# Neural-network predictions (not first-principles results)

ML-HSE06 with spin–orbit coupling gives the ZnO/AlxGa1−xN (x = 0.25) interface on ZnO(10−10) (remark: this method failed a lab check) a barrier height for holes going from ZnO to Al0.25Ga0.75N of 0.1 eV.
ML-HSE06 with spin–orbit coupling predicts that the Al0.5Ga0.5As0.125Sb0.875/AlxGa1−xSb (x = 0.8125) interface on GaSb(001) (remark: this method failed a lab check) has a barrier height for holes going from Al0.5Ga0.5As0.125Sb0.875 to Al0.8125Ga0.1875Sb of 0.1 eV.
ML-HSE06 with spin–orbit coupling predicts that the Al0.5Ga0.5As0.125Sb0.875/AlP interface on AlAs0.375Sb0.625(001) (remark: this method failed a lab check) has a barrier height for holes going from Al0.5Ga0.5As0.125Sb0.875 to AlP of 1.0 eV.
ML-HSE06 with spin–orbit coupling gives the AlxGa1−xSb (x = 0.4375)/In0.3125Al0.6875As0.4375Sb0.5625 interface on InAs0.125P0.875(110) (remark: this method failed a lab check) a barrier height for holes going from Al0.4375Ga0.5625Sb to In0.3125Al0.6875As0.4375Sb0.5625 of 0.4 eV.
ML-HSE06 with spin–orbit coupling gives the Ge1−xSnx (x = 0.125)/Si0.46875C0.40625Sn0.125 interface on Si0.75Ge0.25(001) (remark: this method failed a lab check) a barrier height for holes going from Ge0.875Sn0.125 to Si0.46875C0.40625Sn0.125 of 0.9 eV.
ML-HSE06 with spin–orbit coupling gives the AlAs1−xSbx (x = 0.8125)/AlAs1−xSbx (x = 0.4375) interface on InP(001) (remark: this method failed a lab check) a barrier height for holes going from AlAs0.1875Sb0.8125 to AlAs0.5625Sb0.4375 of 0.4 eV.
ML-HSE06 with spin–orbit coupling gives the InxGa1−xAs (x = 0.3125)/AlAs1−xPx (x = 0.1875) interface on InP(001) (remark: this method failed a lab check) a barrier height for holes going from In0.3125Ga0.6875As to AlAs0.8125P0.1875 of 0.5 eV.
ML-HSE06 with spin–orbit coupling gives the In0.4375Ga0.5625As0.6875P0.3125/AlxGa1−xAs (x = 0.75) interface on InAs0.0625P0.9375(001) (remark: this method failed a lab check) a barrier height for holes going from In0.4375Ga0.5625As0.6875P0.3125 to Al0.75Ga0.25As of 0.2 eV.
ML-HSE06 with spin–orbit coupling gives Zn0.5625Cd0.4375Se/In0.5Ga0.5P on AlAs(110) (remark: this method failed a lab check) a barrier height for holes going from Zn0.5625Cd0.4375Se to In0.5Ga0.5P of -0.3 eV.
ML-HSE06 with spin–orbit coupling gives the Al0.375Ga0.625As0.625P0.375/MgS interface on GaAs(001) (remark: this method failed a lab check) a barrier height for holes going from Al0.375Ga0.625As0.625P0.375 to MgS of 2.4 eV.
ML-HSE06 with spin–orbit coupling gives the AlxGa1−xAs (x = 0.4375)/Al0.625Ga0.375As0.125P0.875 interface on GaP(001) (remark: this method failed a lab check) a barrier height for holes going from Al0.4375Ga0.5625As to Al0.625Ga0.375As0.125P0.875 of 0.7 eV.
ML-HSE06 with spin–orbit coupling predicts that the InAs/Zn0.75Mg0.25S0.5Se0.5 interface on GaSb(110) (remark: this method failed a lab check) has a barrier height for holes going from InAs to Zn0.75Mg0.25S0.5Se0.5 of 0.9 eV.
ML-HSE06 with spin–orbit coupling gives Si0.125Ge0.875/In0.3125Al0.6875As0.3125Sb0.6875 on In0.962Ga0.038P(001) (remark: this method failed a lab check) a barrier height for holes going from Si0.125Ge0.875 to In0.3125Al0.6875As0.3125Sb0.6875 of 0.2 eV.
ML-HSE06 with spin–orbit coupling predicts that the Al0.625Ga0.375As0.3125P0.6875/In0.1875Al0.0625Ga0.75As interface on GaAs(110) (remark: this method failed a lab check) has a barrier height for holes going from Al0.625Ga0.375As0.3125P0.6875 to In0.1875Al0.0625Ga0.75As of -0.6 eV.
ML-HSE06 with spin–orbit coupling gives AlAs/In0.125Ga0.875P0.875Sb0.125 on AlP0.8125Sb0.1875(001) (remark: this method failed a lab check) a barrier height for holes going from AlAs to In0.125Ga0.875P0.875Sb0.125 of -0.4 eV.
ML-HSE06 with spin–orbit coupling gives the InxAl1−xP (x = 0.75)/InxAl1−xAs (x = 0.6875) interface on GaSb(001) (remark: this method failed a lab check) a barrier height for holes going from In0.75Al0.25P to In0.6875Al0.3125As of -0.2 eV.
ML-HSE06 with spin–orbit coupling gives the MgSe/In0.25Al0.375Ga0.375As0.1875Sb0.8125 interface on GaSb(110) (remark: this method failed a lab check) a barrier height for holes going from MgSe to In0.25Al0.375Ga0.375As0.1875Sb0.8125 of -2.2 eV.
ML-HSE06 with spin–orbit coupling gives the ZnxCd1−xSe (x = 0.4375)/CdS1−xSex (x = 0.875) interface on InP(001) (remark: this method failed a lab check) a barrier height for holes going from Zn0.4375Cd0.5625Se to CdS0.125Se0.875 of 0.0 eV.
ML-HSE06 with spin–orbit coupling gives the Zn0.3125Mg0.6875S0.875Se0.125/Si1−xGex (x = 0.625) interface on MgS0.875Se0.125(001) (remark: this method failed a lab check) a barrier height for holes going from Zn0.3125Mg0.6875S0.875Se0.125 to Si0.375Ge0.625 of -2.1 eV.
ML-HSE06 with spin–orbit coupling gives In0.875Al0.125P0.9375Sb0.0625/GaAs0.5Sb0.5 on GaAs(001) (remark: this method failed a lab check) a barrier height for holes going from In0.875Al0.125P0.9375Sb0.0625 to GaAs0.5Sb0.5 of -0.8 eV.
ML-HSE06 with spin–orbit coupling predicts that the AlxGa1−xAs (x = 0.125)/In0.4375Al0.5625As0.375P0.625 interface on GaAs(110) (remark: this method failed a lab check) has a barrier height for holes going from Al0.125Ga0.875As to In0.4375Al0.5625As0.375P0.625 of 0.4 eV.
ML-HSE06 with spin–orbit coupling predicts that Cd0.25Mg0.75S0.375Se0.3125Te0.3125/Hg0.25Mg0.75Se on GaSb(110) (remark: this method failed a lab check) has a barrier height for holes going from Cd0.25Mg0.75S0.375Se0.3125Te0.3125 to Hg0.25Mg0.75Se of 0.2 eV.
ML-HSE06 with spin–orbit coupling gives the InxGa1−xAs (x = 0.3125)/In0.6875Al0.3125As0.75Sb0.25 interface on In0.75Ga0.25As(001) (remark: this method failed a lab check) a barrier height for holes going from In0.3125Ga0.6875As to In0.6875Al0.3125As0.75Sb0.25 of 0.0 eV.
ML-HSE06 with spin–orbit coupling gives the AlAs1−xSbx (x = 0.1875)/In0.625Al0.1875Ga0.1875As0.125Sb0.875 interface on InP(001) (remark: this method failed a lab check) a barrier height for holes going from AlAs0.8125Sb0.1875 to In0.625Al0.1875Ga0.1875As0.125Sb0.875 of -1.1 eV.
ML-HSE06 with spin–orbit coupling gives the GaAs1−xSbx (x = 0.4375)/GaSb interface on Si0.25Ge0.75(001) (remark: this method failed a lab check) a barrier height for holes going from GaAs0.5625Sb0.4375 to GaSb of -0.5 eV.
ML-HSE06 with spin–orbit coupling predicts that the InAs1−xPx (x = 0.375)/AlP interface on In0.375Al0.625As(001) (remark: this method failed a lab check) has a barrier height for holes going from InAs0.625P0.375 to AlP of 0.7 eV.
ML-HSE06 with spin–orbit coupling predicts that the GaAs1−xPx (x = 0.5625)/AlxGa1−xAs (x = 0.625) interface on GaAs(110) (remark: this method failed a lab check) has a barrier height for holes going from GaAs0.4375P0.5625 to Al0.625Ga0.375As of 0.2 eV.
ML-HSE06 with spin–orbit coupling gives the AlAs1−xPx (x = 0.5)/InP interface on AlAs0.5P0.5(001) (remark: this method failed a lab check) a barrier height for holes going from AlAs0.5P0.5 to InP of -0.5 eV.
ML-HSE06 with spin–orbit coupling gives Hg0.1875Mg0.8125Se/Al0.9375Ga0.0625As0.125Sb0.875 on AlSb(001) (remark: this method failed a lab check) a barrier height for holes going from Hg0.1875Mg0.8125Se to Al0.9375Ga0.0625As0.125Sb0.875 of -1.5 eV.
ML-HSE06 with spin–orbit coupling gives the In0.125Ga0.875As0.1875Sb0.8125/In0.3125Al0.4375Ga0.25As interface on GaSb(001) (remark: this method failed a lab check) a barrier height for holes going from In0.125Ga0.875As0.1875Sb0.8125 to In0.3125Al0.4375Ga0.25As of 0.5 eV.
ML-HSE06 with spin–orbit coupling gives the InP/In0.1875Al0.625Ga0.1875P interface on InP(110) (remark: this method failed a lab check) a barrier height for holes going from InP to In0.1875Al0.625Ga0.1875P of 0.0 eV.
ML-HSE06 with spin–orbit coupling predicts that the InxGa1−xAs (x = 0.25)/InxGa1−xP (x = 0.6875) interface on In0.625Al0.375As(110) (remark: this method failed a lab check) has a barrier height for holes going from In0.25Ga0.75As to In0.6875Ga0.3125P of 0.4 eV.